compound  symmetry  functional  direct absorption at 589 nm [per μm]
monoclinic Sr5Mn4O9  Cm, no. 8  ML-r2SCAN+U shifted to the HSE06 gap  0.0
monoclinic BaSr3Bi2S  Cm, no. 8  ML-r2SCAN+rVV10 shifted to the HSE06 gap  16.2